Estimated by a model fitted to DFT

When the Mo_Al–O_N pair in aluminium nitride is calculated with ML-estimated HSE06, the binding energy (positive if they attract) (Fermi level at the valence band's top) is -2.22 eV.

When the Al_Cd–Br_Te pair in cadmium(II) telluride is calculated with estimated HSE06, the binding energy (positive if they attract) (Al_Cd(+1) + Br_Te(+1) → Al_Cd–Br_Te(+2)) is -0.29 eV.

We ran ML-estimated HSE06 on the N_F–O_i pair in fluorite calcium difluoride and found that its binding energy (positive if they attract) (N_F(+1) + O_i(0) → N_F–O_i(+1)) is 2.23 eV.

We ran surrogate HSE06 on Mg on Ga's site next to Sr on Ga's site in beta-Ga2O3 (C2/m) and found that its binding energy (positive if they attract) (Mg_Ga(0) + Sr_Ga(0) → Mg_Ga–Sr_Ga(0)) is 0.64 eV.

When the V_In–Li_i pair in bixbyite indium sesquioxide is calculated with ML-predicted HSE06, the binding energy (positive if they attract) (v_In(-3) + Li_i(+1) → v_In–Li_i(-2)) is 2.63 eV.

When the S_O–H_i pair in cuprite (dicopper oxide) is calculated with surrogate HSE06, the binding energy (positive if they attract) (S_O(0) + H_i(+1) → S_O–H_i(+1)) is 0.16 eV.

When Al on Si's site next to Cl on O's site in ZrSiO4 (I41/amd) is calculated with ML-predicted HSE06, the binding energy (positive if they attract) (between neutral defects) is 6.09 eV.

We ran ML-HSE06 on the As_Ge–Fe_i pair in rutile germanium oxide and found that its binding energy (positive if they attract) (Fermi level at the conduction band's bottom) is 1.06 eV.

We ran estimated HSE06 on the Ga_Al–Mg_Al pair in aluminium arsenide and found that its binding energy (positive if they attract) (between neutral defects) is 0 eV.

When Hf on Zn's site next to Sr on Zn's site in InGaZnO4 (P2/m) (an ordered alloy) is calculated with estimated HSE06, the binding energy (positive if they attract) (between neutral defects) is 0.16 eV.

We ran estimated HSE06 on the Mg_Be–Li_i pair in wurtzite beryllium monoxide and found that its binding energy (positive if they attract) (Mg_Be(0) + Li_i(-1) → Mg_Be–Li_i(-1)) is 1.58 eV.

When the N_i–O_i pair in germanium is calculated with surrogate HSE06, the binding energy (positive if they attract) (Fermi level at mid-gap) is 1.24 eV.

We ran ML-estimated HSE06 on the P_Ti–Zr_Ti pair in rutile (titanium(IV) oxide) and found that its binding energy (positive if they attract) (between neutral defects) is 0.04 eV.

When the V_Si–Na_i pair in elemental silicon is calculated with estimated HSE06, the binding energy (positive if they attract) (v_Si(0) + Na_i(+1) → v_Si–Na_i(+1)) is 0.53 eV.

When the Re_Ga–Cu_i pair in gallium mononitride is calculated with ML-HSE06, the binding energy (positive if they attract) (between neutral defects) is 1.5 eV.

We ran estimated HSE06 on Ca on B's site next to Ca on B's site in cubic BAs (F-43m) and found that its binding energy (positive if they attract) (Ca_B(-1) + Ca_B(-1) → Ca_B–Ca_B(-2)) is -0.32 eV.

When the B_Hf–F_O pair in hafnon (hafnium(IV) silicate) is calculated with ML-HSE06, the binding energy (positive if they attract) (B_Hf(-1) + F_O(+1) → B_Hf–F_O(0)) is 1.49 eV.

When In on Zn's site next to Zr on Zn's site in ZnTe (F-43m) is calculated with ML-HSE06, the binding energy (positive if they attract) (In_Zn(+1) + Zr_Zn(0) → In_Zn–Zr_Zn(+1)) is 0.16 eV.

We ran estimated HSE06 on the V_Si–N_i pair in low quartz (silicon(IV) oxide) and found that its binding energy (positive if they attract) (v_Si(0) + N_i(-1) → v_Si–N_i(-1)) is 4.91 eV.

We ran ML-HSE06 on Hf on Ti's site next to interstitial K in tetragonal SrTiO3 (I4/mcm) and found that its binding energy (positive if they attract) (Hf_Ti(0) + K_i(+1) → Hf_Ti–K_i(+1)) is -0.15 eV.

When Si on Ga's site next to interstitial Cu in zinc-blende GaAs (F-43m) is calculated with surrogate HSE06, the binding energy (positive if they attract) (Fermi level at the valence band's top) is -0.24 eV.

We ran ML-HSE06 on Te on the C site adjacent to vanadium on the Si site in 4H-carborundum and found that its binding energy (positive if they attract) (Te_C(+2) + vanadium_Si(0) → Te_C–vanadium_Si(+2)) is 1.06 eV.

When the F_O–Re_Hf pair in ordered Hf0.5Zr0.5O2 (Pc) (compositionally ordered alloy) is calculated with ML-predicted HSE06, the binding energy (positive if they attract) (F_O(+1) + Re_Hf(-2) → F_O–Re_Hf(-1)) is 0.47 eV.

We ran ML-estimated HSE06 on the Cu_i–H_i pair in alpha-aluminium oxide and found that its binding energy (positive if they attract) (Fermi level at the valence band's top) is -0.96 eV.

When the Ge_Zr–N_i pair in m-zirconium oxide is calculated with ML-predicted HSE06, the binding energy (positive if they attract) (between neutral defects) is 0.77 eV.

When the Ga_B–Y_B pair in boron nitride (F-43m) is calculated with ML-estimated HSE06, the binding energy (positive if they attract) (Ga_B(0) + Y_B(+2) → Ga_B–Y_B(+2)) is 0.29 eV.

We ran estimated HSE06 on the B_Al–Ca_La pair in rhombohedral lanthanum aluminum oxide (R-3c) and found that its binding energy (positive if they attract) (between neutral defects) is 0.51 eV.

We ran estimated HSE06 on the Nb_Y–K_i pair in cubic yttrium(III) oxide and found that its binding energy (positive if they attract) (Nb_Y(+2) + K_i(+1) → Nb_Y–K_i(+3)) is -0.21 eV.

When the Ge_Sc–Te_O pair in cubic scandium(III) oxide is calculated with estimated HSE06, the binding energy (positive if they attract) (Ge_Sc(+1) + Te_O(+2) → Ge_Sc–Te_O(+3)) is 0.7 eV.

When the Li_Mg–Mn_Mg pair in magnesium monoxide is calculated with surrogate HSE06, the binding energy (positive if they attract) (between neutral defects) is 2.58 eV.

We ran ML-estimated HSE06 on the Cl_O–P_Si pair in disilicon dinitride oxide (Cmc21) and found that its binding energy (positive if they attract) (Cl_O(-1) + P_Si(-3) → Cl_O–P_Si(-4)) is 0.28 eV.

When the Ge_In–Zn_Ga pair in CuAu-type In0.5Ga0.5As (compositionally ordered alloy) is calculated with estimated HSE06, the binding energy (positive if they attract) (Ge_In(+1) + Zn_Ga(-1) → Ge_In–Zn_Ga(0)) is 0.29 eV.